A fitted model's guesses (not calculations).

CsNpNbO6 (space group Imma); ML-r2SCAN; m_h*: 24.5 m0
trirutile-type Li2TiF6; ML-r2SCAN; m_h*: 4.1 m0
C3H9Li2NO7S (space group P-1); ML-r2SCAN+rVV10; m_h*: 20.4 m0
Na2AgZnF8 (space group P-1); ML-r2SCAN; m_h*: 10.1 m0
Ca2CdIrO6 (space group R-3); ML-r2SCAN+U; m_h*: 2.44 m0
BaCu6O4 (space group Pnna); ML-r2SCAN+U; m_h*: 3.22 m0
BaLaON (space group Pca21); ML-r2SCAN; m_h*: 1.80 m0
Cs6K2Rb4Cd3P6 (space group Fmm2); ML-r2SCAN+rVV10; m_h*: 2.41 m0
NaCr2InBr6 (space group P21/m); ML-r2SCAN+U+rVV10; m_h*: 3.8 m0
K2Rb2TePtI8 (space group P21); ML-r2SCAN+rVV10; m_h*: 2.86 m0
Mg4V3Zn2N9 (space group P-1); ML-r2SCAN; m_h*: 1.89 m0
C8H24N4P4 (space group I41/a); ML-r2SCAN+rVV10; m_h*: 4.5 m0
Ga2CoTeSe2 (space group C2); ML-r2SCAN; m_h*: 1.35 m0
Gd3YS2O4 (space group P3); ML-r2SCAN; m_h*: 1.31 m0
Li3Mn5As6C6O36 (space group P21); ML-r2SCAN+U; m_h*: 17.7 m0
NaAg3I4 (space group I-42m); ML-r2SCAN+rVV10; m_h*: 1.22 m0
RbCs2TlBr6 (space group R3); ML-r2SCAN+rVV10; m_h*: 9.1 m0
C9H5ClN2OS (space group P-1); ML-r2SCAN+rVV10; m_h*: 6.2 m0
Gd4OsCl4 (space group C2/c); ML-r2SCAN+rVV10; m_h*: 2.19 m0
CaMgAs2O7 (space group P21/c); ML-r2SCAN; m_h*: 8.5 m0
Mg4H16Br6N2In (space group Pnnm); ML-r2SCAN+rVV10; m_h*: 4.2 m0
Y6Al2SiS14 (space group P3); ML-r2SCAN; m_h*: 2.05 m0
CsGdMgSe3 (space group Cmcm); ML-r2SCAN+rVV10; m_h*: 1.25 m0
RbBr (space group I4122); ML-r2SCAN+rVV10; m_h*: 2.68 m0